Surrogate-model predictions

thorium monophosphide (100) covered by iron monoboride (110) by ML-estimated r²SCAN+rVV10 => work of separation 2.07 J/m²
Zr5Ge3(0001) covered by chromium antimonide (0001) by ML-estimated r²SCAN+rVV10 => work of separation 3.1 J/m²
matlockite-type bismuth oxychloride (001) with an iridium(001) overlayer by ML-estimated r²SCAN+rVV10 (remark: this method failed a lab check: a work of adhesion's change between two substrates) => work of separation 0.63 J/m²
Fd-3m Si(110) on P-3m1 BaMg2As2(0001) by ML-estimated r²SCAN+rVV10 => work of separation 1.08 J/m²
P63/m Nb3S4(10-10) on I4/mcm W5Si3(110) by ML-estimated r²SCAN+rVV10 => work of separation 2.02 J/m²
MgBe2N2(0001) covered by Pd3Sn(111) by ML-estimated r²SCAN+rVV10 (remark: this method failed a lab check: work of separation) => work of separation 1.57 J/m²
Sr2Nb5O9(001) covered by zirconium monosulfide (001) by ML-estimated r²SCAN+rVV10 => work of separation 0.91 J/m²
Im-3m Na(111) on P63/mmc WSe2(0001) by ML-estimated r²SCAN+rVV10 (remark: this method failed a lab check: work of separation) => work of separation 0.57 J/m²
lithium bromide (100) covered by Pd3S(001) by ML-estimated r²SCAN+rVV10 (remark: this method failed a lab check: work of separation) => work of separation 0.72 J/m²
ζ-Fe2N-type divanadium carbide (111) with a platinum(001) overlayer by ML-estimated r²SCAN+rVV10 (remark: this method has passed no lab check, and failed one on pairs that react) => work of separation 4.84 J/m²
hexagonal niobium nitride (10-10) covered by Pt3Ge(211) by ML-estimated r²SCAN+rVV10 => work of separation 2 J/m²
Ir2Si(010) covered by lutetium(0001) by ML-estimated r²SCAN+rVV10 => work of separation 4.73 J/m²
P6/mmm YCu5(11-21) on P6/mmm ZrB2(10-11) by ML-estimated r²SCAN+rVV10 => work of separation 3.27 J/m²
monazite-type lanthanum phosphate (010) with an AgMg(110) overlayer by ML-estimated r²SCAN+rVV10 (remark: this method failed a lab check: a work of adhesion's change between two substrates) => work of separation 0.57 J/m²
P4/mmm PdHg(111) on Pnnm RuSb2(110) by ML-estimated r²SCAN+rVV10 (remark: this method failed a lab check: work of separation) => work of separation 1.91 J/m²
germanium(100) covered by HgIn(01-12) by ML-estimated r²SCAN+rVV10 (remark: this method failed a lab check: work of separation) => work of separation 1.36 J/m²